A fitted model's guesses for materials that may not exist

Q: What does ML-r2SCAN+rVV10 give for KRbIBr2Cl2 [P-1]?
A: The hole effective mass along [001] is 1.43 m_0.

Task: estimate the ML-DFT (r2SCAN) result for Cs2GdCr2H8 [P31m].
Answer: hole effective mass along [001] 8.3 m_0

Task: estimate the ML-DFT (r2SCAN) result for C16H30N2O4 [C2].
Answer: hole effective mass along [001] 6.8 m_0

Task: estimate the ML-DFT (r2SCAN) result for strontium zinc oxysulfide [Cmcm].
Answer: hole effective mass along [001] 0.67 m_0

Task: estimate the ML-r2SCAN+rVV10 result for RbNa3Cs4Cl8 [R-3m].
Answer: hole effective mass along [001] 4.9 m_0

Task: estimate the ML-r2SCAN+rVV10 result for La5In2Ga3Se10 [P2/m].
Answer: hole effective mass along [001] 0.51 m_0

Q: What does ML-r2SCAN+rVV10 give for CdAlSbSe [R3m]?
A: The hole effective mass along [001] is 2.45 m_0.

Q: What does ML-r2SCAN+rVV10 give for TlGeBr3 [R3c]?
A: The hole effective mass along [001] is 0.41 m_0.

Task: estimate the ML-r2SCAN+rVV10 result for Rb2La2HfSe3S3 [Cmcm].
Answer: hole effective mass along [001] 1.84 m_0

Task: estimate the ML-r2SCAN+rVV10 result for NbO6 [P21/c].
Answer: hole effective mass along [001] 7.6 m_0

Q: What does ML-DFT (r2SCAN) give for InFe3O6 [Cm]?
A: The hole effective mass along [001] is 3.8 m_0.

Task: estimate the ML-r2SCAN+rVV10 result for Nb3CI4Br3 [P3m1].
Answer: hole effective mass along [001] 7.6 m_0

Q: What does ML-DFT (r2SCAN) give for Pb2B5O9I [Pnn2]?
A: The hole effective mass along [001] is 2.19 m_0.

Q: What does ML-r2SCAN+U give for Sr12In3FeNi3O21 [P-1]?
A: The hole effective mass along [001] is 3.7 m_0.

Q: What does ML-r2SCAN+rVV10 give for NaSbTe2 [P-3m1]?
A: The hole effective mass along [001] is 1.70 m_0.

Task: estimate the ML-DFT (r2SCAN) result for InRuPO6 [P-31c].
Answer: hole effective mass along [001] 3.4 m_0

Task: estimate the ML-r2SCAN+U result for TiV2O7 [Cmmm].
Answer: hole effective mass along [001] 2.32 m_0

Task: estimate the ML-r2SCAN+U result for AlCrWO6 [P42nm].
Answer: hole effective mass along [001] 12.7 m_0

Q: What does ML-r2SCAN+rVV10 give for K2InAgBr6 [P-3]?
A: The hole effective mass along [001] is 1.92 m_0.

Q: What does ML-r2SCAN+rVV10 give for PtCOF2 [P42/m]?
A: The hole effective mass along [001] is 0.85 m_0.

Q: What does ML-r2SCAN+U give for KNa2CaFe2(PO4)3 [C2/c]?
A: The hole effective mass along [001] is 18.4 m_0.

Task: estimate the ML-r2SCAN+rVV10 result for Ba2OTe [P4/nmm].
Answer: hole effective mass along [001] 2.29 m_0

Task: estimate the ML-DFT (r2SCAN) result for FrGaPH [P3m1].
Answer: hole effective mass along [001] 4.2 m_0

Task: estimate the ML-DFT (r2SCAN) result for CuSeS3 [P21/c].
Answer: hole effective mass along [001] 1.60 m_0